Machine-learning estimates, not calculations

ML-estimated HSE06 run on tetragonal GeO2, F_O-Sr_Ge pair finished: binding energy of the complex formed via F_O(+1) + Sr_Ge(-2) → F_O–Sr_Ge(-1) = 1.58 eV
ML-predicted HSE06 run on wurtzite AlN, Mo substituting for Al beside Fe in place of one Al atom finished: charge-neutral pair binding energy = 0.81 eV
ML-predicted HSE06 run on α-quartz SiO2, N at an interstitial site and Zr occupying one Si site on neighbouring sites finished: defect-pair binding energy for Zr_Si(0) + N_i(-1) → Zr_Si–N_i(-1) = 0.6 eV
ML-estimated HSE06 run on hexagonal La2O3, nearest-neighbour pair of the Sr-on-La substitution and Te substituting for O finished: neutral binding energy = 1.74 eV
ML-estimated HSE06 run on diamond cubic Si (space group Fd-3m), Au-on-Si substitution directly beside Ag at a site normally held by Si finished: defect-pair binding energy for Ag_Si(0) + Au_Si(+1) → Ag_Si–Au_Si(+1) = 1.63 eV
ML-predicted HSE06 run on rhombohedral LaAlO3 (space group R-3c), In on La's site next to Mn on La's site finished: association energy for In_La(0) + Mn_La(-1) → In_La–Mn_La(-1) = 0.06 eV
surrogate HSE06 run on wurtzite GaN (space group P63mc), boron at a gallium site next to an extra, interstitial carbon atom finished: pair binding energy (B_Ga(0) + C_i(+2) → B_Ga–C_i(+2)) = 2.25 eV
ML-estimated HSE06 run on Si2N2O (space group Cmc21), complex of an O atom occupying a N site and interstitial Mn finished: energy gain upon O_N(+1) + Mn_i(+2) → O_N–Mn_i(+3) = -1.6 eV
surrogate HSE06 run on 4H-SiC, pair made of lithium at an interstitial site and vanadium at the silicon position finished: binding energy (isolated defects minus complex) for neutral pair from neutral constituents = 2.3 eV
estimated HSE06 run on C (space group Fd-3m), vanadium (V, which isn't a vacancy) on C's site next to interstitial C finished: Eb for Fermi level at the conduction band minimum (positive means attraction) = 3.31 eV
estimated HSE06 run on monoclinic HfO2, F on O's site next to interstitial Na finished: pair binding energy (F_O(+1) + Na_i(-1) → F_O–Na_i(0)) = 0.69 eV
ML-estimated HSE06 run on beta-Si3N4 (space group P63/m), Ca on Si's site next to Ti on Si's site finished: energy released by the reaction Ca_Si(-1) + Ti_Si(0) → Ca_Si–Ti_Si(-1) = 0.34 eV